The following values are all machine-learning estimates of the named functional's results, rather than calculations or measurements. Some random noise has been added.

Applied to the Ni(001)/Al2O3(11-20) (corundum structure) boundary decorated with Zr at a dose of 7.0e14 cm^-2 (remark: not checked against measurements), ML-predicted r2SCAN gives the work of separation (relaxed separated slabs minus the joined interface, per unit area, with the impurity on its preferred side) as about 1.36 J/m2.
Note that the ML-predicted r2SCAN+rVV10 relaxed work of separation (cost per unit area of detaching the film, with the impurity on the more favourable face) for an overlayer of Re(0001) on X1 oxyorthosilicate-type La2SiO5(-101) with B at an areal density of 12.4 nm^-2 at the buried interface (remark: this method failed a lab check: a work of adhesion's change between two substrates) is 1.0 J/m².
Within the ML-predicted r2SCAN approximation, the work of separation after relaxation for an overlayer of Zn(0001) on V-ended A15-type V3Si(111) with 0.21 ML of B at the buried interface (remark: not checked against measurements) takes the value about 2.93 J/m2.
Evaluating the film-substrate work of separation (including relaxation, with the impurity remaining on the surface where it is more stable) for Pd(111) deposited over 7.0e14 C atoms per square centimetre on polar orthorhombic hafnia-type HfO2(210) (remark: not checked against measurements) with ML-predicted r2SCAN gives 0.8 J/m2.
Modelling the Au(111)/Sc2O3(110) (bixbyite structure) boundary decorated with Zr at a coverage of 1 ML (remark: not checked against measurements) with ML-predicted r2SCAN, one finds that the relaxed work of separation (cost per unit area of detaching the film, with the impurity on the more favourable face) is 1.87 J/m².
Next is a layer of Pd(111) on a substrate of Ta2C(01-12) (anti-CdI2 structure) with 0.57 ML of N sandwiched between them (remark: not checked against measurements), where ML-predicted r2SCAN puts the interfacial work of separation at 1.1 J/m2.
ML-predicted r2SCAN+rVV10 puts the impurity-modified work of separation for the CuPd(110)/rutile-type GeO2(110) stack with S at 0.12 monolayer coverage between the layers (remark: this method failed a lab check: a work of adhesion's change between two substrates) at about 1.04 J/m2.
Using ML-predicted r2SCAN, we find that the relaxed work of separation for the Rh(001)/Sc2O3(110) (bixbyite structure) boundary decorated with B at an areal density of 8.8 nm^-2 (remark: not checked against measurements) is 1.63 J/m2.
In this work, the relaxed separation energy per unit area for the Rh(001)/rhombohedral perovskite-type LaAlO3(10-10) stack with a sheet density of 8.6e14 Cl atoms per cm² between the layers (remark: this method failed a lab check: a work of adhesion's change between two substrates) at the ML-predicted r2SCAN+rVV10 level is 0.62 J/m2.
Next is Al(111) on AlF3(01-12) (rhombohedral trifluoride structure) with Al at a dose of 1.2e15 cm^-2 where the two meet (remark: this method failed a lab check: a work of adhesion's change between two substrates), where ML-predicted r2SCAN+rVV10 puts the relaxed work of separation (cost per unit area of detaching the film, with the impurity on the more favourable face) at about 0.7 J/m².
